According to ML-DFT (r2SCAN), Mg3Zn7Ga2 [R-3m] has a G of 23.9 GPa.